Machine-learning estimates, not calculations

## Ga(010) on ReB2(10−10) (rhenium diboride structure)
ML-predicted r²SCAN+rVV10 results
remark: this method has passed no lab check, and failed one on pairs that react
work of separation: 3.13 J/m²

## Pm-3n Nb3Te(110) on Pm-3m Fe4N(110)
ML-predicted r²SCAN+rVV10 results
work of separation: 4.26 J/m²

## Im-3m Mo(100) on P6_222 NbSi2(10-10)
ML-predicted r²SCAN+rVV10 results
work of separation: 4.96 J/m²

## I4/mmm In(001) on Fd-3m Si(111)
ML-predicted r²SCAN+rVV10 results
remark: this method failed a lab check: work of separation
work of separation: 1.79 J/m²

## Fm-3m Co2FeAl(100) on I4/mcm Mo2B(211)
ML-predicted r²SCAN+rVV10 results
work of separation: 4.53 J/m²

## Fd-3m LaPt2(110) on Pm-3m ZrIr3(100)
ML-predicted r²SCAN+rVV10 results
work of separation: 3.68 J/m²